{"compound": "(010)-oriented monoclinic Sn2OH2 surface", "space_group": "C2/m", "system": "from the bulk band edges", "method": "ML-r²SCAN+rVV10", "ionization energy [eV]": 4.61}
{"compound": "(01-12)-oriented rhombohedral SnPdO3 surface", "space_group": "R-3", "system": "from the bulk band edges", "method": "ML-HSE06 hybrid DFT", "ionization energy [eV]": 6.49}
{"compound": "amorphous Y50Si50 oxynitride with 24% N", "method": "an ML model of a learned potential", "density [g/cm³]": 4.07}
{"compound": "(111)-oriented cubic MnMo3 surface", "space_group": "Fm-3m", "method": "ML-r2SCAN meta-GGA", "work function [eV]": 3.97}
{"compound": "monoclinic CuCaKH4", "space_group": "P21/m", "system": "temp. 300 K", "method": "ML-r2SCAN meta-GGA", "isotopically pure lattice thermal conductivity [W/(m K)]": 2.33}
{"compound": "Zn(0001) on Zr-ended CaZrO3(010) (orthorhombic perovskite structure)", "method": "ML-r²SCAN+rVV10 with HSE06 band edges", "electron barrier [eV]": 2.07}
{"compound": "monoclinic HfSe3", "space_group": "P21/m", "system": "N atom occupying a Se lattice site (NSe), in the growth limit that most favours this defect", "method": "ML-r²SCAN+rVV10 with HSE06 band edges", "remark": "further charges may be stable", "formation energy with Fermi level in mid gap [eV]": 2.68}
{"compound": "amorphous Ge31Sb9Te60", "method": "ML-r²SCAN with HSE06's shift", "remark": "a learned potential made the glass; this method failed a lab check", "predicted Tauc gap [eV]": 0.46}
{"compound": "trigonal Ti5Al4ScN10", "space_group": "P3m1", "system": "neutral vacant N site (VN), N-rich regime", "method": "ML-r2SCAN meta-GGA", "defect formation energy [eV]": 3.45}
{"compound": "monoclinic W2GaLiO8", "space_group": "P2/c", "system": "interstitial H atom (H_i)", "method": "ML-r²SCAN with HSE06 band edges", "remark": "further charges may be stable", "transition level above valence band (+1/0) [eV]": 3.87}
{"compound": "monoclinic Hf8Ba5O21", "space_group": "C2/c", "method": "ML-PBE0", "remark": "without LO-TO splitting", "top optical phonon [cm-1]": 811}
{"compound": "(011)-oriented orthorhombic Pt4Y2La surface", "space_group": "Ima2", "method": "ML-RPBE", "adsorption energy of CO by RPBE [eV]": -1.21}
{"compound": "trigonal HfNa2F6", "space_group": "P-31m", "method": "ML-r2SCAN meta-GGA", "hole mass [m_e]": 11.2}
{"compound": "rhombohedral AlNi16Y2", "space_group": "R3m", "method": "ML-r2SCAN meta-GGA", "shear modulus [GPa]": 82}
{"compound": "hexagonal MgSeO4", "space_group": "P63/mmc", "method": "ML-r2SCAN meta-GGA", "remark": "without LO-TO splitting", "top optical phonon [cm-1]": 971}
{"compound": "ZrAgAl", "space_group": "P63/mmc", "method": "ML-r2SCAN meta-GGA", "phonon-limited resistivity at 300 K [μΩ cm]": 32.4}